1. monoclinic F2 O8 P2 V1 Zn5 (P2₁/c, #14): ML-hybrid DFT (HSE06) predicted energy band gap 1.9 eV
2. ZnBe15O16 (R3m): ML-hybrid DFT (HSE06) predicted energy band gap 7.3 eV
3. Sr18PdSi6Sn2O36 (Fmmm): ML-hybrid DFT (HSE06) predicted energy band gap 3.2 eV
4. tetragonal Be2 Co3 Fe6 Ge1 Si1 (I4/mcm, #140): ML-hybrid DFT (HSE06) predicted energy band gap 0.0 eV
5. monoclinic Ni3 O8 Ta2 (C2/c, #15): ML-hybrid DFT (HSE06) predicted energy band gap 4.5 eV
6. orthorhombic Mg5 Pt3 Rh2 Sn10 (Pmma, #51): ML-hybrid DFT (HSE06) predicted energy band gap 0.0 eV
7. CrSi8H3O4F3 (Cc): ML-hybrid DFT (HSE06) predicted energy band gap 2.7 eV
8. monoclinic C₄H₇N₃O (P2₁/c, #14): ML-hybrid DFT (HSE06) predicted energy band gap 5.2 eV